a-SiO₂–P₂O₅–Li₂O (84.4 mol% SiO₂, 8.7 mol% P₂O₅, 6.9 mol% Li₂O)
functional: ML-r2SCAN+rVV10
remark: a learned potential made the glass
Young modulus: 62 GPa